{"formula": "PtSi on Ge(001)", "xc": "ML-DFT (r2SCAN)", "interfacial energy [J m-2]": 0.66}
{"formula": "AlGaN2(0001) contacted by ZrSi", "xc": "ML-DFT (r2SCAN)", "interfacial energy [J m-2]": 0.87}
{"formula": "NbGe2 on β-Ga2O3(100)", "xc": "ML-DFT (r2SCAN)", "interfacial energy [J m-2]": 1.60}
{"formula": "4H-SiC(000-1) contacted by PtGe2", "xc": "ML-DFT (r2SCAN)", "interfacial energy [J m-2]": 1.35}
{"formula": "ZnS(110) contacted by Zr3In", "xc": "ML-DFT (r2SCAN)", "interfacial energy [J m-2]": -0.61}
{"formula": "AuAl2 on ZnS(001)", "xc": "ML-DFT (r2SCAN)", "interfacial energy [J m-2]": 0.67}
{"formula": "β-Ga2O3(100) contacted by AuGa", "xc": "ML-DFT (r2SCAN)", "interfacial energy [J m-2]": 1.27}
{"formula": "Yb on diamond(110)", "xc": "ML-DFT (r2SCAN)", "interfacial energy [J m-2]": 3.35}
{"formula": "CdTe(110) contacted by CuS", "xc": "ML-DFT (r2SCAN)", "interfacial energy [J m-2]": 0.43}
{"formula": "InAlP2(001) contacted by Ca5Ge3", "xc": "ML-DFT (r2SCAN)", "interfacial energy [J m-2]": -0.71}
{"formula": "4H-SiC(000-1) contacted by Rh", "xc": "ML-DFT (r2SCAN)", "interfacial energy [J m-2]": -0.51}
{"formula": "Ta5B6 on AlP(110)", "xc": "ML-DFT (r2SCAN)", "interfacial energy [J m-2]": 1.77}
{"formula": "GaP(001) contacted by NiB", "xc": "ML-DFT (r2SCAN)", "interfacial energy [J m-2]": 0.99}
{"formula": "La4Rh3 on AlSb(001)", "xc": "ML-DFT (r2SCAN)", "interfacial energy [J m-2]": -0.73}
{"formula": "PdSn on AlGaAs2(001)", "xc": "ML-DFT (r2SCAN)", "interfacial energy [J m-2]": 0.92}
{"formula": "TiCu2Al on 6H-SiC(0001)", "xc": "ML-DFT (r2SCAN)", "interfacial energy [J m-2]": 1.97}